Q: What does ML-r²SCAN+U give for MoO5Rb3 in I4/mcm?
A: The mass per unit volume is 3.88 g/cm³.